Output of a DFT surrogate for real and hypothetical materials

Cd7CuSe2S6 in P4/nnc was studied in ML-r²SCAN, where its shear modulus equals 15.7 GPa.